# Values estimated by a neural network for possibly hypothetical materials (not simulated directly)

crystal; symmetry; method; L*
HfNb₁₂PdRh₂Sn₅; #164; ML-r2SCAN meta-GGA; 80